Surrogate-model predictions

Crystal  Space group  System  Functional  Remark  Energy of the 0/-1 transition above the valence band top [eV]
CuAu-I ordered InGaAs2  P-4m2  Al on Ga's site next to Ba on Ga's site, an ordered alloy  surrogate HSE06  shallow levels aren't counted  0.29